ML estimates for known or invented materials (not calculations):

Crystal  Theory  Density [g/cm³]
As0.48S0.4Ge0.12 glass  an ML model of a learned potential  3.5